README: all listed values are machine-learned estimates of what the stated method would give and should not be cited as calculations or measurements. Some random noise has been added.

The predicted E$_{bind}$ for neutral defects (> 0 is attractive) for substitutional copper paired with substitutional bismuth ($\mathrm{Cu_{Ge}}$–$\mathrm{Bi_{Ge}}$) in germanium, using ML-DFT-HSE06, is 1.44 eV.
Here the interstitial-to-cluster binding energy for one C atom in an interstitial position held at a vacancy whose nearest neighbours include three B in diamond cubic Si (Fd-3m) (remark: all defects neutral) is given by ML-DFT-HSE06 as about 3.48 eV.
Here the association energy (neutral pair from neutral constituents, energy released on pairing) for the Sr_Ge-As_Ge complex in zinc-blende SiGe (ordered alloy) is given by ML-DFT-HSE06 as 1.4 eV.
The binding energy (positive if they attract) (between neutral defects) that ML-DFT-HSE06 assigns to the Ca-Cl pair (Ca_{Si}–Cl_{Si}) in diamond cubic Si (No. 227) is 3.6 eV.
Note on a defect pair of a Mn interstitial defect and W at the Ge position in zinc-blende SiGe (F4̄3m, no. 216, modeled as an ordered alloy): Eb (neutral pair from neutral constituents, energy released on pairing) with ML-DFT-HSE06 is 1.7 eV.
The ML-DFT-HSE06 value of the stepwise interstitial binding energy for one Ru atom in an interstitial position bound to a vacancy with one C on neighbouring lattice sites in diamond-cubic Ge (Fd-3m) (remark: all defects neutral) is about 4.9 eV.
Evaluating the neutral-interstitial binding energy for the complex formed when one Cr atom in an interstitial position joins the dopant-decorated vacancy NV in Si with ML-DFT-HSE06 gives 3.3 eV.
Next is the In3V complex in diamond-cubic Ge (Fd-3m), where ML-DFT-HSE06 puts the total neutral-cluster binding energy at about 3.1 eV.
For the E_bind (neutral pair from neutral constituents, energy released on pairing) for the tungsten–ruthenium complex (WGe–RuSi) in zinc-blende Si0.5Ge0.5 (F-43m, cubic, ordered mixed crystal), the ML-DFT-HSE06 value is 1.0 eV.
ML-DFT-HSE06 puts the pair binding energy (> 0 is attractive) for neutral pair from neutral constituents for a niobium–ruthenium defect pair (Nb_Ge–Ruᵢ) in zinc-blende Si₀.₅Ge₀.₅ (F4̄3m, no. 216, ordered alloy) at about 1.65 eV.
